Approximate values from a learned model (not first-principles results).

Compound; Symmetry; System; Theory; Remark; Result
LaMg2AuSn; I4mm; (111) surface; ML-r2SCAN; -; work function 3.57 eV
TbHfSn; I4/mmm; -; ML-PBEsol; -; phonon-limited resistivity at 300 K 58 μΩ cm
Cu5Ba7; I4mm; neutral vacancy on the Ba sublattice, in the barium-rich limit; ML-r2SCAN; -; formation energy 0.94 eV
Cr3CSiIr4; Imm2; -; ML-PBEsol; -; shear modulus 170 GPa
amorphous Fe-Si-B (17 at.% Si and 8 at.% B, balance Fe); -; -; ML-r2SCAN; "a learned potential made the glass; the modulus is about 15% above a fully relaxed glass's"; Young's modulus 161 GPa
Sc3FeN; Pm-3m; -; ML-r2SCAN; -; shear modulus 67 GPa
Ba4TeO6; R-3c; (11-20) face; ML-r2SCAN+rVV10; -; ionization energy 3.06 eV
amorphous tin silicon zinc oxide (Si/(Sn+Si+Zn) = 0.38, Zn/(Sn+Si+Zn) = 0.18); -; -; ML-r2SCAN+rVV10; a learned potential made the glass; Young's modulus 90 GPa
bilayer Nb2CSe2; -; -; ML-r2SCAN+rVV10; this method failed a lab check; work of separation 0.386 J/m²
NbC(100)/monolayer Sb2Te3; -; -; ML-r2SCAN+rVV10 with HSE06 band edges; this method failed a lab check; electron barrier -0.37 eV
Sb(0001) coating on ZnGa2O4(001) (spinel type); -; -; ML-r2SCAN+rVV10 with HSE06 band edges; -; electron barrier 1.25 eV
GdFe2GeCo; Cmcm; (112) face; ML-r2SCAN; -; adsorption energy of CO by r2SCAN -2.26 eV
amorphous Ge29Ag18Ga23Se30; -; -; ML-r2SCAN+rVV10; a learned potential made the glass; Young's modulus 52.6 GPa
Cs3FeO3; P2_1/c; (010) face, from the bulk band edges; ML-HSE06; -; ionization energy 2.90 eV
Ta3N5(110)/CuGaS2(101) interface; -; -; ML-r2SCAN+rVV10 with HSE06 band edges; -; valence offset (film less substrate) -1.01 eV
Pt; Fm-3m; dilute Mo solute; ML-r2SCAN; -; heat of solution from its element -1.81 eV
Pd(001) on CdF2(110) (fluorite structure); -; -; ML-r2SCAN+rVV10; this method failed a lab check; work of separation 1.13 J/m²
Pbcn Mo2C(010) on Fd-3m HfMo2(111); -; -; ML-r2SCAN+rVV10; this method failed a lab check; work of separation 5.58 J/m²
Tl9Pd6Se2O; P4mm; -; ML-r2SCAN+rVV10; -; plasma frequency 2.62 eV
LaMg34B70; P6/m; -; ML-r2SCAN; -; formation energy -0.15 eV/atom
WGeN6; P31m; neutral vacancy on the W sublattice, in the tungsten-rich limit; ML-r2SCAN+rVV10; -; formation energy 6.63 eV
TiN(100) on NbB(010), fit 4; -; -; ML-r2SCAN+rVV10; this method failed a lab check; work of separation 3.17 J/m²
Y16Na16SnO3(TeO3)15; P3; -; ML-HSE06; -; predicted band gap 2.31 eV
CsAgSeS3; P2_1/c; absolute temperature 300 K; ML-r2SCAN+rVV10; -; isotopically pure lattice thermal conductivity 0.55 W/(m K)